Rough figures, taken from calculations and perturbed at random

diamond cubic Si (Fd-3m), Te substituting for Si beside Au on the Si site
functional: approximate HSE06
ε(+1/0) above the valence band maximum: 0.81 eV

4H-SiC, Cl on C's site next to a vacancy of C
functional: approximate HSE06
remark: Cl_C–v_C(+1) has rearranged away from the named sites; Cl_C–v_C(0) has rearranged away from the named sites
(+1/0) level measured from the valence band maximum: 2.34 eV

α-SnO (P4/nmm), K at a Sn site next to a Na_Sn substitution
functional: approximate HSE06
binding energy when E_F lies at the conduction band's bottom: -0.41 eV

Hf0.5Zr0.5O2 in hafnia's polar orthorhombic form, with Hf and Zr in alternate (001) planes, nearest-neighbour pair of the La_Zr substitutional defect and Ta substituting for Hf
functional: approximate HSE06
remark: the host may rearrange around La_Zr–Ta_Hf(+2)
+2/+1 ionization level above the VBM: 0.01 eV

hafnon, HfSiO4, Hf vacancy beside Si at a Hf site
functional: approximate HSE06
transition level above valence band (-1/-2): 2.32 eV

m-ZrO2, one Y atom in place of a host Zr atom in the first coordination shell of Si at a site normally held by Zr
functional: approximate HSE06
binding energy (Fermi level at mid-gap): 0.31 eV

α-Al2O3, Hf substituting for Al and C occupying one Al site side by side
functional: approximate HSE06
remark: C_Al–Hf_Al(0) has rearranged away from the named sites
location of ε(+2/0) above the valence band edge: 3.95 eV

β-Si3N4 (P63/m), B substituting for Si paired with C at a Si site
functional: approximate HSE06
binding energy (positive if they attract) (Fermi level at mid-gap): -0.31 eV

hexagonal GaN, Fe on Ga's site next to In on Ga's site
functional: approximate HSE06
stabilization energy of the pair in Fe_Ga(-1) + In_Ga(0) → Fe_Ga–In_Ga(-1): 0.16 eV

α-quartz SiO2, C occupying one Si site with Al occupying one Si site as its nearest neighbour
functional: approximate HSE06
binding energy associated with Al_Si(0) + C_Si(+1) → Al_Si–C_Si(+1): 0.65 eV

CaF2, Al interstitial carrying total charge +1, fluorite-type
functional: approximate r2SCAN
activation energy for migration (in all three dimensions): 1.4 eV

β-Ga2O3, S_int^0
functional: approximate r2SCAN
migration barrier (along [0 1 0]): 0.82 eV

wurtzite BeO, +2 state of S atom at an interstitial site
functional: approximate r2SCAN
migration barrier (along [1 1 0]): 0.34 eV

CuAu-I ordered InGaAs2, substitutional Zn on the Ga sublattice beside substitutional Si on the Ga sublattice, an ordered alloy
functional: approximate HSE06
binding energy evaluated at mid-gap: 0.49 eV

wurtzite AlN, Ge on Al's site next to a vacancy of N
functional: approximate HSE06
+3/+2 ionization level above the VBM: -0.47 eV

Ge-I, Ga at a site normally held by Ge as a nearest neighbour of an extra O atom between lattice sites
functional: approximate HSE06
binding energy with the Fermi level at the valence band's top: -0.02 eV

zinc-blende InP, Se_P-Se_P pair
functional: approximate HSE06
charge-neutral pair binding energy: -0.38 eV

bixbyite Sc2O3, complex of Si on the Sc site and a Si_Sc substitution
functional: approximate HSE06
remark: some electrons of Si_Sc–Si_Sc(-4) may be the host's own
energy lowering upon pairing, Si_Sc(-1) + Si_Sc(-1) + 2 e⁻ → Si_Sc–Si_Sc(-4): 1.32 eV

tetragonal SrTiO3, nearest-neighbour configuration of the H_i defect and the H interstitial
functional: approximate HSE06
remark: sensitive to the host's soft mode; the perfect host can distort, which the reference lacks; at or just beyond a band edge in HSE06
CBM-referenced depth of ε(+2/0): 0.51 eV

HfO2 (Pca21), W at a Hf site
functional: approximate HSE06
remark: some electrons of W_Hf(-4) may be the host's own; some electrons of W_Hf(-6) may be the host's own; W_Hf(-6) may not be converged; the host may rearrange around W_Hf(-6)
-4/-6 level, VBM-referenced: 5.87 eV

cubic BN, complex of a vacancy on the B site and a H atom at an interstitial site
functional: approximate HSE06
binding energy of the neutral pair: 7.18 eV

zircon-type ZrSiO4, La on Zr's site next to Y on Zr's site
functional: approximate HSE06
fixed-charge binding energy (q = -1): 0.16 eV

zinc-blende GaP, H at an interstitial site and substitutional N on the P site side by side
functional: approximate HSE06
E_C − ε(0/-1): 0.44 eV

zinc-blende GaAs, Ga vacancy
functional: approximate HSE06
remark: v_Ga can rearrange into a lower defect
transition level above valence band (-2/-3): 0.61 eV